Machine-learning estimates, not calculations

With estimated hybrid DFT (HSE06), we obtain for the Ba-O pair (Ba_Hf–O_i) in monoclinic ordered Hf0.5Zr0.5O2 (Pc, #7) (an ordered alloy) (remark: shallow levels aren't counted) a charge-state transition level (0/2-) referenced to the VBM of 1.8 eV.
With estimated hybrid DFT (HSE06), we obtain for the Li-S pair (Li_Hf–S_O) in m-hafnium oxide a pair binding energy (Fermi energy at the conduction band edge, positive = bound) of 1.01 eV.
With estimated hybrid DFT (HSE06), we obtain for the Pd-Mn pair (Pd_Si–Mn_i) in diamond cubic silicon (Fd-3m, #227) a pair binding energy (Fermi energy at mid-gap, positive = bound) of 1.29 eV.
With estimated hybrid DFT (HSE06), we obtain for Cd on Ga's site next to Y on Ga's site in wurtzite GaN (P63mc) a pair binding energy (neutral pair from neutral constituents, positive = bound) of 0.04 eV.
Calculations on Mg on B's site next to interstitial C in cubic BAs (F-43m) with ML-hybrid DFT (HSE06) (remark: shallow levels aren't counted) yield a charge-state transition level (+/-) referenced to the VBM of 0.76 eV.
Calculations on F on P's site next to interstitial Li in zinc-blende InP (F-43m) with ML-predicted hybrid DFT (HSE06) yield a pair binding energy (F_P^{2+} + Li_i^{+} -> (F_P–Li_i)^{3+}, positive = bound) of -0.48 eV.
With ML-hybrid DFT (HSE06), we obtain for the Cu-Fe pair (Cu_Ge–Fe_Ge) in rutile germanium dioxide (P4_2/mnm, #136) a pair binding energy (Cu_Ge^{0} + Fe_Ge^{0} -> (Cu_Ge–Fe_Ge)^{0}, positive = bound) of 0.98 eV.
Calculations on the Cr-H pair (Cr_Si–H_i) in 4H-silicon carbide with estimated hybrid DFT (HSE06) yield a pair binding energy (Cr_Si^{0} + H_i^{+} -> (Cr_Si–H_i)^{+}, positive = bound) of 0.9 eV.
With estimated hybrid DFT (HSE06), we obtain for O on Si's site next to S on O's site in alpha-quartz SiO2 (P3221) (remark: shallow levels aren't counted) a charge-state transition level (0/-) referenced to the VBM of 5.12 eV.
With estimated DFT (r2SCAN), we obtain for Y hopping between interstitial positions in cubic magnesium oxide (Fm-3m, #225) (rock-salt, q = +3) a migration barrier of 2.63 eV.
With estimated hybrid DFT (HSE06), we obtain for the Mg-Cu pair (Mg_Si–Cu_i) in zincblende Si0.5Ge0.5 (F-43m, #216) (an ordered alloy) a pair binding energy (Mg_Si^{-} + Cu_i^{+} -> (Mg_Si–Cu_i)^{0}, positive = bound) of 0.79 eV.
With ML-DFT (r2SCAN), we obtain for S hopping between interstitial positions in cubic calcium fluoride (Fm-3m, #225) (fluorite-type, q = 0) a migration barrier of 0.67 eV.